ML estimates

| crystal | functional | remark | φ<sub>Bn</sub> [eV] |
|---|---|---|---|
| interface between YIn<sub>3</sub> and Ge(111) | ML-r2SCAN with HSE06 band edges | this method failed a lab check | 0.39 |